Rough figures, taken from calculations and perturbed at random.

The binding energy (positive if they attract) (Sn_In(+1) + H_i(+1) → Sn_In–H_i(+2)) obtained with approximate r²SCAN for the H_{i}-Sn_{In} associate in c-In2O3 is about -0.22 eV.
Going by approximate r²SCAN, the binding energy (positive if they attract) (S_As(+1) + H_i(-1) → S_As–H_i(0)) for S on As's site next to interstitial H in zinc-blende GaAs (F-43m) should be 0.7 eV.
Based on approximate HSE06, the binding energy (positive if they attract) (Fermi level at the conduction band's bottom) for B on Si's site next to P on C's site in 4H-SiC (P63mc) (remark: B_Si–P_C(0) can rearrange into a lower defect) is estimated at about 1.6 eV.
Going by approximate HSE06, the binding energy (positive if they attract) (Fermi level at the conduction band's bottom) for the N_{P}-Mg_{Ga} associate in 3C-GaP should be about 0.93 eV.
For the O_{i}-O_{i} associate in monoclinic ZrO2 (remark: O_i–O_i(0) is lower with its parts further apart), the binding energy (positive if they attract) (O_i(0) + O_i(0) → O_i–O_i(0)) at the approximate HSE06 level of theory is about -0.17 eV.
At the approximate HSE06 level, the binding energy (positive if they attract) (Sr_La(0) + Y_La(+1) → Sr_La–Y_La(+1)) for the Y_{La}-Sr_{La} associate in hexagonal La2O3 (P-3m1, No. 164) (remark: the host may rearrange around Sr_La–Y_La(+1)) is 0.17 eV.
This section concerns the Cu_{i}-C_{O} associate in sapphire (Al2O3) (remark: a level of C_O–Cu_i may be missing), whose binding energy (positive if they attract) (C_O(-2) + Cu_i(+1) → C_O–Cu_i(-1)) in approximate HSE06 is about 2.37 eV.
According to approximate HSE06, the binding energy (positive if they attract) (v_Se(0) + v_Se(0) → v_Se–v_Se(0)) for the V_{Se}-V_{Se} associate in 2H-WSe2 equals about 0.76 eV.
The binding energy (positive if they attract) (Fermi level at the conduction band's bottom) that approximate HSE06 assigns to the N_{O}-Li_{Zn} associate in InGaZnO4 (P2/m, No. 10, an ordered alloy) is -0.73 eV.
Approximate r²SCAN predicts the binding energy (positive if they attract) (F_O(+1) + N_i(+3) → F_O–N_i(+4)) for the N_{i}-F_{O} associate in monoclinic HfO2 (P2_1/c, No. 14) (remark: F_O–N_i can rearrange into a lower defect; N_i can rearrange into a lower defect) to be about -0.3 eV.
Approximate PBE0 predicts the binding energy (positive if they attract) (O_N(-3) + Si_N(-1) → O_N–Si_N(-4)) for O on N's site next to Si on N's site in β-Si3N4 (P63/m) (remark: some electrons of O_N–Si_N(-4) may be the host's own; O_N–Si_N(-4) may not be converged; the host may rearrange around O_N(-3); some electrons of O_N(-3) may be the host's own) to be -0.22 eV.
The predicted binding energy (positive if they attract) (Sn_C(0) + C_i(0) → Sn_C–C_i(0)) for the C_{i}-Sn_{C} associate in cubic diamond (C) (remark: Sn_C–C_i(0) may not be converged), using approximate HSE06, is about 1.86 eV.
Our approximate HSE06 estimate of the binding energy (positive if they attract) (B_N(0) + Mg_B(0) → B_N–Mg_B(0)) for B on N's site next to Mg on B's site in h-BN (P63/mmc) is about 3.81 eV.
